These calculated values have been blurred a little, so none is exact

approximate HSE gives the O-O pair (O_i–O_i) in monoclinic HfO2 (remark: O_i–O_i(-4) may not be converged) a (2-/4-) thermodynamic transition level above the valence band edge of 2.75 eV.
approximate HSE gives the As-N pair (As_Si–N_i) in 4H-SiC a (+/0) thermodynamic transition level above the valence band edge of 1.21 eV.